Estimates, from a fitted model

compound | ML-estimated volume per atom [Å³]
Na3PtHO2F7: 12.58
Sn3In2Se6: 26.7
AgSe3Ta (Cmc21, #36): 21.3
Ag3CSO2F3: 15.05
TbSbAu (P63mc): 23.7
NaEuP2H2O8: 11.26
Mn3Ca8F24 (P-1, #2): 13.10
MnRe2H8O12: 11.07